Machine-learning estimates for real and hypothetical materials (not simulated directly)

Task: estimate the ML-r2SCAN+rVV10 result for Zr$_{0.54}$Si$_{0.18}$Sr$_{0.16}$Hf$_{0.12}$O$_x$N$_y$ glass (N/(N+O) = 0.5) (remark: a learned potential made the glass).
Answer: tensile modulus 122 GPa

Task: estimate the ML-r2SCAN+rVV10 result for Sb$_{42}$Te$_{40}$Ge$_{18}$ glass (remark: a learned potential made the glass).
Answer: tensile modulus 26.4 GPa

Task: estimate the ML-DFT-r2SCAN result for an amorphous SiO$_2$/HfO$_2$ gate stack with 10.9×10¹⁴ cations/cm² in its CeO_x dipole layer (remark: a learned potential made the glass; this method failed a lab check; the HfO2 is largely crystalline).
Answer: V$_t$ shift -0.486 V

Task: estimate the ML-r2SCAN+rVV10 result for HfO$_2$-Al$_2$O$_3$-SiO$_2$-La$_2$O$_3$ glass (29.4 mol% SiO$_2$, 17.8 mol% Al$_2$O$_3$ and 4.9 mol% La$_2$O$_3$, balance HfO$_2$) (remark: a learned potential made the glass).
Answer: density 5.84 g cm⁻³

Task: estimate the ML model of a dielectric-dependent hybrid with spin–orbit coupling result for K0.5Ag0.5SbO3/Y0.5Bi0.5GaO3 on PbTiO3(001) (remark: this method failed a lab check).
Answer: valence band offset of the first layer with respect to the second layer -0.52 eV

Task: estimate the ML-DFT-r2SCAN result for HfCu$_9$Mg$_4$ (I4/mcm).
Answer: B$_0$ 107 GPa

Q: What does ML-DFT-r2SCAN give for the (1 1 0) face of Ga$_6$SeO$_{12}$ (Pnnm)?
A: The ionization energy is 7.54 eV.

Q: What does an ML model of a dielectric-dependent hybrid with spin–orbit coupling give for La0.5Y0.5Al0.25Sc0.75O3/Na0.5Ag0.5TaO3 on SrTiO3(001) (remark: this method failed a lab check)?
A: The valence band offset of the first layer with respect to the second layer is -0.53 eV.

Q: What does ML-r2SCANh give for BeGeAs$_2$ (I$\bar{4}$2d)?
A: The static dielectric constant κ is 11.5.

Task: estimate the ML-DFT-r2SCAN result for Hf$_2$Cu in contact with indium phosphide (110).
Answer: γ$_{int}$ -0.67 J/m²

Q: What does ML-r2SCAN+rVV10 give for ZnScInS$_3$ (Cmcm)?
A: The B$_0$ is 39.6 GPa.

Q: What does an ML model of a learned potential give for Si$_{0.65}$Sr$_{0.33}$Ti$_{0.02}$O$_x$N$_y$ glass (N/(N+O) = 0.31)?
A: The density is 3.34 g cm⁻³.